Estimates, from a fitted model

For each compound: ML-estimated band gap [electron volts]; ML-estimated bulk modulus K [GPa]; ML-estimated thermal conductivity [W/(m K)]; ML-estimated high-frequency dielectric constant; ML-estimated enthalpy of formation [eV/atom]
Na<sub>0.3</sub>Tl<sub>0.7</sub>S, 1.63 25.9 0.53 6.9 -0.50
Cd<sub>0.9</sub>W<sub>0.1</sub>In<sub>2</sub>O<sub>4</sub>, 2.94 166 8 4.05 -1.79
La<sub>0.85</sub>Ti<sub>1.15</sub>N<sub>0.66</sub>O<sub>2.28</sub>, 1.46 159 3.1 7.0 -3.10
Mg<sub>2</sub>Nd<sub>0.2</sub>Gd<sub>2.8</sub>Sb<sub>3</sub>O<sub>14</sub>, 4.59 165 2.4 3.86 -2.77
La3AlS6 (Cmc21), 3.00 67 1.3 6.0 -2.22
Te<sub>0.06</sub>Se<sub>0.94</sub>, 1.70 15.5 1.0 9.6 0.02
SrGaTe<sub>3</sub>, 0.88 28.4 0.69 8.0 -1.00
SmSClO<sub>3</sub>, 5.33 45.6 1.9 3.23 -2.44
Er<sub>2</sub>Ce<sub>8</sub>S<sub>15</sub>, 1.31 77 1.1 7.0 -2.40
Cs<sub>3</sub>AsW<sub>3</sub>O<sub>13</sub>, 3.47 51 1.1 3.49 -2.21
Cs2V2ZnO7, 3.15 30.1 1.3 3.12 -2.35
Ni<sub>0.14</sub>O<sub>3</sub>Ti<sub>1.86</sub>, 0.27 189 3.7 7.9 -3.09
SiPtO<sub>3</sub>, 2.82 73 16 4.02 -1.93
AlAgAu<sub>6</sub>O<sub>11</sub>, 1.68 125 4.4 7.2 -0.52
Pr<sub>2</sub>As<sub>4</sub>O<sub>13</sub>, 4.85 122 4.2 3.47 -2.24
CaSc2F8, 8.99 77 3.3 2.28 -4.22
NaInS1.7Se0.3, 2.84 44.7 1.3 5.4 -1.06
Cs<sub>2</sub>TeBr<sub>5.39</sub>Cl<sub>0.61</sub>, 2.21 13.7 0.36 4.30 -1.23
Tl2CaC4O4, 3.01 42.2 1.7 4.06 -1.04
In<sub>0.05</sub>Ga<sub>2.95</sub>SiAg<sub>3</sub>Se<sub>8</sub>, 2.19 44.0 0.47 6.7 -0.55
Sn<sub>0.3</sub>Ca<sub>0.7</sub>Se, 1.86 48.3 1.2 8.1 -1.65
Rb4(ZrSe5)3, 1.82 22.4 0.9 6.3 -1.13
Ge3(ErO3)4, 5.40 130 4.1 3.33 -3.08
K3Er3P4S16, 2.98 25.1 1.2 4.70 -1.25